Machine-learning estimates, not calculations

Task: estimate the estimated r2SCAN+rVV10 result for hexagonal La(0001) grown on cubic Ba₃SnO(100).
Answer: work of separation 1.37 J/m²

Q: What does estimated r2SCAN+rVV10 give for orthorhombic SnS(100) grown on tetragonal ZnF₂(110)?
A: The work of separation is 0.43 J/m².

Q: What does estimated r2SCAN+rVV10 give for cubic YMg(110) grown on cubic SrTiO₃(100) (remark: this method failed a lab check: work of separation)?
A: The work of separation is 1.95 J/m².

Q: What does estimated r2SCAN+rVV10 give for R-3m TlBiTe2(10-14) on Fd-3m Si(110)?
A: The work of separation is 1.22 J/m².

Task: estimate the estimated r2SCAN+rVV10 result for hexagonal Co(101̄1) grown on orthorhombic Mo₂C(111).
Answer: work of separation 3.85 J/m²

Task: estimate the estimated r2SCAN+rVV10 result for orthorhombic Ag₂GeS₃(010) grown on zircon-type HfSiO₄(100).
Answer: work of separation 0.44 J/m²

Q: What does estimated r2SCAN+rVV10 give for rhombohedral Ti₂O₃(0001) grown on trigonal Ti₂O(0001)?
A: The work of separation is 3.42 J/m².

Q: What does estimated r2SCAN+rVV10 give for cubic CoGa(110) grown on layered LiNbO₂(0001) (remark: this method failed a lab check: work of separation)?
A: The work of separation is 1.02 J/m².

Task: estimate the estimated r2SCAN+rVV10 result for cubic LaH₂(111) grown on TiSi₂(001) [Fddd].
Answer: work of separation 1.97 J/m²

Task: estimate the estimated r2SCAN+rVV10 result for body-centered tetragonal In(001) grown on antifluorite Ir₂P(111).
Answer: work of separation 2.51 J/m²

Task: estimate the estimated r2SCAN+rVV10 result for monoclinic ZrTe₃(101̄) grown on cubic NiAl(110).
Answer: work of separation 1.23 J/m²

Q: What does estimated r2SCAN+rVV10 give for I-42d CuGaS2(101) on Pna21 CdP2(110)?
A: The work of separation is 1.12 J/m².

Task: estimate the estimated r2SCAN+rVV10 result for rhombohedral InF₃(0001) grown on β-TeO₃(0001).
Answer: work of separation 1.54 J/m²

Task: estimate the estimated r2SCAN+rVV10 result for P42/mnm TiO2(100) on I-42d CuBSe2(101).
Answer: work of separation 0.74 J/m²

Q: What does estimated r2SCAN+rVV10 give for tetragonal BaHI(001) grown on tetragonal Cu₂ZnGeS₄(001)?
A: The work of separation is 0.24 J/m².

Q: What does estimated r2SCAN+rVV10 give for I41/amd TiO2(101) on Fm-3m NaBr(110)?
A: The work of separation is 0.41 J/m².